Estimates, from a fitted model

# ML-estimated forbidden gap [eV]; ML-estimated bulk modulus K [gigapascals]; ML-estimated thermal conductivity [W/(m K)]
Gd2FeScO6 is 2.55, 174, 3.5
Cu₂SiH₁₂Ru₂O₁₄ is 2.56, 58, 2.5
NaHoMgTeS₂ is 2.75, 43.8, 1.4
Na₆CoSe₄ is 1.93, 28.9, 1.4
AgGaSeS₀.₉O₀.₁ is 2.17, 58, 0.59
Ag₀.₈K₀.₂ScO₂ is 3.56, 124, 3.4
La₁.₉₅Ho₀.₀₅Ge₃Ag₂O₁₀ is 3.35, 103, 1.4
BaMg₂Se₃ is 3.28, 45.3, 1.5
C₂.₉₇Si₀.₀₃H₂OS is 2.69, 9.7, 2.9
InP₂ (No. 55) is 0.96, 58, 4.7
CoAgSe2 is 0.42, 73, 4.4
Ga4Sb3As is 0.66, 60, 11
K₆Ta₂.₄₁Nb₁.₅₉S₂₅ is 1.98, 19.4, 0.9
Cs₂ZnNiS₃ is 1.88, 22.3, 0.9
In₀.₃B₁.₇O₃ is 4.97, 78, 5.7
KGaS₂ is 3.65, 31.5, 2.8
Al₀.₉₇Ga₀.₀₃SiAgTe₄ is 1.65, 32.0, 1.1
La0.96Al0.98Tm0.02O3 is 5.76, 189, 9
Tl₃BaBr₅ is 3.31, 18.9, 0.30
CaHfNb₂O₈ is 4.39, 151, 2.1
Na₂HfAg₂Te₄ is 1.48, 23.7, 0.49
CrBr₁.₈F₀.₂ is 2.67, 20.2, 1.0
Na₂CuAl₀.₀₃Sb₀.₉₇S₃ is 1.86, 27.3, 0.67
Ba₃Se₂F₂ (No. 74) is 3.54, 45.9, 1.9
Li2.99K0.01IO is 4.93, 40.3, 1.8
Ag₂HgGeSe₄ is 0.95, 47.0, 0.43
Cu₆SnWS₈ is 1.48, 61, 2.2
Na₂.₅Sc₀.₇₈Ta₀.₂₂Cl₆ (No. 14) is 4.34, 18.1, 0.9
TlH₄AsBr₄ is 3.41, 9.7, 0.47
SrMnTeF is 1.80, 48.0, 2.9
BaSr₃Lu₂Ga₆Te₁₆ is 1.00, 28.5, 0.55
Cs2Cd0.4Hg5.6S7 is 1.68, 36.8, 0.47